Surrogate-model predictions

ML-estimated HSE06 predicts that S at a site normally held by O as a nearest neighbour of P at a site normally held by Hf in monoclinic HfO2 has a binding energy for E_F pinned at the conduction band's bottom of 1.4 eV.

ML-estimated HSE06 gives arsenic replacing a carbon atom paired with a H_i interstitial in 4H-SiC (P63mc) a binding energy associated with As_C(+1) + H_i(+1) → As_C–H_i(+2) of -0.35 eV.